Approximate values from a learned model for known or invented materials

Cs2Be2(SO4)3 (P213) | ML-HSE | ε∞: 2.3
YVO4 (I41/amd) | ML-r²SCAN | high-frequency dielectric constant ε∞ (r2SCAN): 4.0
Ge₅Te₂Se₈ (I4̄) | ML-r²SCAN | high-frequency dielectric constant ε∞ (r2SCAN): 6.6
MoO3 (Ama2) | ML-r²SCAN and r²SCAN+rVV10 | ε∞: 4.8
NaMgPO₄ (Pnma) | ML-HSE | ε∞: 2.4
TlLuSe₂ (R3̄m) | ML-r²SCAN and r²SCAN+rVV10 | ε∞: 7.6
CaZn₂(PO₄)₂ (P3̄) | ML-r²SCAN | ε∞: 2.6
Ba₃Be₃PbO₇ (Imm2) | ML-HSE | ε∞: 3.9
CuZrO₃ (R3̄) | ML-r²SCANh | ε∞: 4.8
Rb₃CrF₆ (Fdd2) | ML-r²SCAN+U and HSE06 | ε∞: 2.1
YTa₃O₉ (C2/c) | ML-r²SCAN | high-frequency dielectric constant ε∞ (r2SCAN): 4.0
K₃CuO (Pm3̄m) | ML-HSE | ε∞: 3.6
LaTi₃NbSe₃O₁₅ (R3̄) | ML-r²SCAN | high-frequency dielectric constant ε∞ (r2SCAN): 5.0
Ca₂O(SO₄) (C2/m) | ML-r²SCANh | ε∞: 2.5
Ca₅Mn₈O₁₃ (R3m) | ML-HSE | ε∞: 4.0
Ac₂Hf₄S₄O₇ (I4̄) | ML-r²SCAN | ε∞: 5.7
Ge(SeO4)2 (P-3) | ML-HSE06, on the structure from r²SCAN+U | ε∞: 2.9
RbLi₂Tl₂ScF₈ (P3̄m1) | ML-r²SCAN | ε∞: 2.7
Ac2Dy11Y5Ge2O31 (P-1) | ML-r²SCAN | high-frequency dielectric constant ε∞ (r2SCAN): 3.9
KAl4Ag3O8 (P-6m2) | ML-HSE | ε∞: 4.2
CuIrF₆ (P1̄) | ML-HSE | ε∞: 3.1
PtNi(CN)₄ (Cmmm) | ML-HSE | ε∞: 3.1
GdLu3Sn2Te7S (Pnma) | ML-HSE | ε∞: 11
Be2B24C (P-1) | ML-r²SCAN | ε∞: 8